Estimated by a model fitted to DFT

{"formula": "Fdd2 Au2O3(100) on F-43m InSb(110)", "xc": "ML-estimated r2SCAN+rVV10", "work per unit area to separate the interface into two free surfaces [J/m^2]": 3.01}
{"formula": "Pnma BaBr2(001) on P212121 As2O5(101)", "xc": "ML-estimated r2SCAN+rVV10", "work per unit area to separate the interface into two free surfaces [J/m^2]": 0.71}
{"formula": "I-42d MgSiAs2(110) on C2/c SrGa4O7(110)", "xc": "ML-estimated r2SCAN+rVV10", "work per unit area to separate the interface into two free surfaces [J/m^2]": 1.55}
{"formula": "cubic Ag (100)/tetragonal V₃B₂ (110)", "xc": "ML-estimated r2SCAN+rVV10", "work per unit area to separate the interface into two free surfaces [J/m^2]": 3.23}
{"formula": "P4/nmm TaMoN(001) on P21/m TaS3(10-2)", "xc": "ML-estimated r2SCAN+rVV10", "work per unit area to separate the interface into two free surfaces [J/m^2]": 0.77}
{"formula": "BiOCl (001) with a Rh (111) overlayer", "xc": "ML-estimated r2SCAN+rVV10", "remark": "this method failed a lab check: a work of adhesion's change between two substrates", "reversible work per unit area to separate the interface into two free surfaces [J/m^2]": 0.58}
{"formula": "hexagonal Pt₂Ge (112̄1)/rhombohedral InF₃ (011̄2)", "xc": "ML-estimated r2SCAN+rVV10", "remark": "this method failed a lab check: work of separation", "work per unit area to separate the interface into two free surfaces [J/m^2]": 0.79}
{"formula": "Im-3m Fe(110) on C2/m Pt3Si(11-1)", "xc": "ML-estimated r2SCAN+rVV10", "work per unit area to separate the interface into two free surfaces [J/m^2]": 4.3}
{"formula": "cubic Al (110)/monoclinic In₆S₇ (100)", "xc": "ML-estimated r2SCAN+rVV10", "remark": "this method failed a lab check: work of separation", "work per unit area to separate the interface into two free surfaces [J/m^2]": 1.26}
{"formula": "F-43m ZnS(110) on Pmc21 AlGaN2(100) [wurtzite (11-20)]", "xc": "ML-estimated r2SCAN+rVV10", "work per unit area to separate the interface into two free surfaces [J/m^2]": 0.94}
{"formula": "P213 RhSi(110) on F-43m InP(110)", "xc": "ML-estimated r2SCAN+rVV10", "remark": "this method failed a lab check: work of separation", "work per unit area to separate the interface into two free surfaces [J/m^2]": 1.43}
{"formula": "cubic MgCu₂ (100)/trigonal PtTe₂ (0001)", "xc": "ML-estimated r2SCAN+rVV10", "work per unit area to separate the interface into two free surfaces [J/m^2]": 1.29}